Properties predicted by machine learning for possibly hypothetical materials (not simulated directly).

AlCd2Ga2FeS6O2 (P1, no. 1), T/K = 300 by ML-r²SCAN+rVV10 -> CV/V 1.75 MJ/(m³ K)
Rb2Ge2S5 (C2/c, no. 15) by ML-r²SCAN+rVV10 -> max. phononic bandgap width 88 cm-1
Y2Ni3RuP4 (P1, no. 1) by ML-DFT-r2SCAN -> density of states at the Fermi level 0.332 per eV per atom
Hf27Mg8Co3Mo4 (P-3m1) by ML-DFT-PBEsol -> density of states at the Fermi level 0.93 per eV per atom
GaAuSi (Fmmm, no. 69) by ML-DFT-r2SCAN -> avg. Im ε_inter for λ from 800 to 2500 nm 34.1
CaVO3 (P1) by ML-r²SCAN+U -> max. phononic bandgap width 34 cm-1
K2Ba5Cu2Ge3Au3 (Pmmm, no. 47) by ML-DFT-r2SCAN -> Young's modulus (Y) 34.8 GPa
K2FeCoH8 (P-1) by ML-r²SCAN+U -> m*_DOS (electrons) 8.5 mₑ
Ca2Sc3Sn2 (R3m, no. 160) by ML-DFT-r2SCAN -> wavelength of the reflectance dip 499 nm
Cs3SbO3 (P2_13, no. 198), (1 0 0) surface by ML-r²SCAN+rVV10 -> estimated energy gap at the surface 2.65 eV
Ba7Mn7AgS7O4F8 (P-1, no. 2) by ML-r²SCAN shifted to the HSE06 gap -> Abbe's number 14.3
BeCdB4O5F6 (Imma, no. 74) by ML-r²SCAN shifted to the HSE06 gap -> direct absorption edge (α = 1 μm⁻¹) 8.07 eV
NpMn2Ge2 (I4/mmm, no. 139) by ML-DFT-r2SCAN -> Young's modulus (Y) 139 GPa
Eu2GeS4 (P1, no. 1) by ML-r²SCAN+rVV10 -> spacing of the two lowest CBs 0.25 eV
Zr3In2S2 (P-3m1) by ML-DFT-r2SCAN -> average volume per atom 21.1 Å3/atom
Li2Ni3Al (P6_3/mmc, no. 194) by ML-DFT-r2SCAN -> color coordinate L* 81.9
AsPt3 (Pm-3m, no. 221) by ML-DFT-r2SCAN -> imaginary part of the interband dielectric function at 2 eV 34.8
SrRuGa2 (Cmcm, no. 63) by ML-DFT-r2SCAN -> plasmonic quality factor −ε1/ε2 at 633 nm 0.49
Rb3Na2Nd6Cu5Se14 (Pc, no. 7), neutral Se vacancy defect (Vac_Se) by ML-r²SCAN+rVV10 (remark: 4f moments left out) -> change in net spin moment caused by a single vacancy -0.002 μB
ordered CuAlSe0.5S1.5 (C2, no. 5), Mg substituting for Cu (Mg_Cu), under the most favorable growth conditions for the defect by ML-r²SCAN with HSE06 band edges (remark: further charges may be stable) -> charge-state 0 formation energy (EF at the VB maximum) 2.06 eV
CsIn7Ag2I10 (P3221) by ML-HSE06+D3 -> estimated fundamental gap including spin–orbit effects 2.01 eV
K2Se2O7 (C2/c), neutral Se vacancy, Se-rich by ML-DFT-r2SCAN -> formation energy before geometry optimization 10.8 eV
Ba2Hg5MoH6F12 (R-3, no. 148) by ML-r²SCAN+U -> average volume per atom 14.7 Å3/atom
Li4Mg5Sc4O13 (I-4) by ML-r²SCAN+rVV10 -> Young's modulus (Y) 247 GPa